Approximate values from a learned model for known or invented materials.

[ML-DFT (r2SCAN)] tetragonal LaIr2P2 (No. 139): electrical resistivity at 300 K = 58 uOhm cm
[ML-DFT (PBEsol)] monoclinic LaIn22Sn6Bi10 (No. 10): electrical resistivity at 300 K = 78 uOhm cm
[ML-DFT (PBEsol)] tetragonal Cu3BO4 (No. 121): electrical resistivity at 300 K = 76 uOhm cm
[ML-DFT (r2SCAN)] monoclinic Zr5TaO6 (No. 12): electrical resistivity at 300 K = 59 uOhm cm